Rough figures, taken from calculations and perturbed at random.

The approximate r2SCAN+rVV10 with HSE06 band edges functional places the hole barrier for Pt3Ge(101) [I4/mcm]/BaMg2Sb2(0001) [P-3m1] (remark: this method failed a lab check: a barrier's change between two metals on one substrate) at 0.11 eV.
For TiAl3(112) [I4/mmm]/BaSnF6(10-10) [R-3] (remark: this method failed a lab check: a barrier's change between two metals on one substrate), the electron barrier at the approximate r2SCAN+rVV10 with HSE06 band edges level of theory is about 1.38 eV.
Our approximate HSE06 hybrid DFT estimate of the binding energy (positive if they attract) (Fermi level at mid-gap) for La on Hf's site next to Y on Hf's site in HfZrO4 (Pc, an ordered alloy) is about -0.3 eV.
With the approximate r2SCAN meta-GGA functional, the unrelaxed work of separation for a film of crystalline Mo3Ru on amorphous Al2O3, interfacial oxygen 7 nm⁻² (remark: a learned potential made the glass) works out to 2.4 J/m².
In this work, the solute-vacancy binding energy (positive if they attract) for Ti migration by the vacancy mechanism in Cu (Fm-3m, fcc, on Cu's site, paired with a vacancy of Cu) at the approximate r2SCAN meta-GGA level is 0.0 eV.
The approximate r2SCAN meta-GGA prediction for the migration barrier (in all three dimensions) of interstitial arsenic (As_i) diffusion in AlN (q=-1) is 1.91 eV.
For the free energy of segregation to grain boundaries for O in W at 700 K, the approximate r2SCAN meta-GGA value is about -3.0 eV.
The table lists the approximate r2SCAN (VASP, relaxed) shift of the electron barrier for aluminum replacing silicon at site 3 (surrounded by 1 Ti and 4 Si) in atomic plane 2 of sample 1 of an amorphous Ti0.62Si0.38 contact on silicon as 0.18 eV.
With the approximate r2SCAN meta-GGA functional, the binding energy (positive if they attract) (Si_N(-1) + O_i(-2) → Si_N–O_i(-3)) for Si on N's site next to interstitial O in beta-Si3N4 (P63/m) (remark: Si_N–O_i can rearrange into a lower defect; the host may rearrange around O_i(-2)) works out to 0.0 eV.
If approximate r2SCAN meta-GGA is used for Zr in Ru at 850 K, the resulting segregation energy at the deepest site is -0.8 eV.
When In on Ga's site next to Ti on Ga's site in beta-Ga2O3 (C2/m) is treated with approximate HSE06 hybrid DFT, the binding energy (positive if they attract) (between neutral defects) is about 0.0 eV.
For the transition level above valence band (+4/+2) for Fe on Ga's site next to S on O's site in β-Ga2O3 (C2/m) (remark: Fe_Ga–S_O(+4) may not be converged), the approximate PBE0 value is 1.70 eV.
Within the approximate r2SCAN meta-GGA approximation, the segregation energy at the deepest site for the Sr impurity in Al at T = 500 K takes the value -2.74 eV.
In the approximate r2SCAN meta-GGA description of a molybdenum vacancy defect adjacent to a substitutional tantalum impurity at the molybdenum site in 2H-MoS2 (P6_3/mmc, No. 194), the transition level above valence band (-1/-2) is 0.01 eV.
Density functional theory with approximate HSE06 hybrid DFT puts the transition level below conduction band (+2/0) for an oxygen interstitial adjacent to an oxygen interstitial in monoclinic Ga2O3 at about 3.25 eV.
Note on GeSn (Sn content 12.5%)/ZnSe on a (110) Ge substrate: hole barrier from the first layer into the second with approximate HSE06+SOC is about 1.80 eV.
